# Estimates from a network trained on simulations for materials that may not exist (not calculations)

ML-r²SCAN run on yttrium dihydride/Ga2AsSb(001) finished: areal energy density of the interface = -0.32 J/m2
ML-r²SCAN run on titanium hydride/indium phosphide (001) finished: areal energy density of the interface = 0.57 J/m2
ML-r²SCAN run on Nb2AlC/zinc sulfide (110) finished: areal energy density of the interface = 0.06 J/m2
ML-r²SCAN run on NbGa3 on InAlAs2(001) finished: areal energy density of the interface = 1.06 J/m2